ML estimates for possibly hypothetical materials (not first-principles results):

- scandium(III) sulfide [P-3m1], carriers: electrons: ML-HSE06 with spin-orbit coupling where it matters, over all directions electron band mass 0.78 m_e